# Predictions of a model fitted to DFT (not first-principles results)

We ran ML-HSE06+SOC on the MgSeTe (Te content 50%)/MgSTe (Te content 50%) heterojunction grown on ZnSe0.8125Te0.1875(001) (remark: this method failed a lab check) and found that its conduction-band edge of MgS0.5Te0.5 above that of MgSe0.5Te0.5 is 0.09 eV. When Cu3GeSe3 (R-3) is calculated with ML-r²SCANh, the εs is 21.5. We ran ML-r2SCAN on CuLa2S3 (C2/m) and found that its ΔEf is -1.96 eV/atom. We ran ML-r²SCAN+rVV10 on monolayer BiOI in contact with Ag(100) and found that its Wad (unrelaxed) is 0.50 J/m². We ran ML-r2SCAN on v_Re× in triclinic Y3CrRe2O10 (P-1) (Re-rich) and found that its ΔEf is 1.28 eV. When SiV on amorphous HfSiO4 is calculated with ML-r2SCAN (remark: a learned potential made the glass; this method failed a lab check), the metal gate effective work function is 4.38 eV. When bilayer CaB2N2H10 is calculated with ML-r²SCAN+rVV10 (remark: this method failed a lab check), the ideal work of separation is 0.277 J/m². When hexagonal CrS2 (P6_3/mmc) is calculated with ML-r²SCAN+rVV10 (remark: without LO-TO splitting), the maximum zone-center phonon frequency (no LO-TO splitting) is 465 cm-1.